Machine-learning estimates, not calculations

Formula  Functional  Ideal work of separation (W_sep) [J m-2]
P63/mmc Ti2AlC(0001) on P-6m2 TaN(11-20)  ML-r²SCAN+rVV10  4.11
Ta3B2 (110) [P4/mbm] covered by Ni3P (101) [I-4]  ML-r²SCAN+rVV10  4.78